Properties predicted by machine learning for possibly hypothetical materials

orthorhombic BaGeO3 (001) contacted by cubic AuZn (110) | ML-r2SCAN+rVV10 with HSE06 band edges (remark: this method failed a lab check) | Ec − EF at the interface 1.4 eV